Formula; Space group; Theory; Result
TiNiCuZn; I-4m2; ML-r²SCAN; reflectance R(λ_dip) 45.9 %
tetragonal Cl4CsH2Rb; I422, no. 97; ML-r²SCAN; DOS effective mass m_d* of the conduction band 0.44 m₀